These calculated values have been blurred a little, so none is exact

sapphire (alumina), pair made of the Al vacancy and substitutional Ga on the Al site
functional: approximate HSE06 hybrid DFT
remark: Ga_Al–v_Al can rearrange into a lower defect
(-/2-) charge transition level above the VBM: 1.82 eV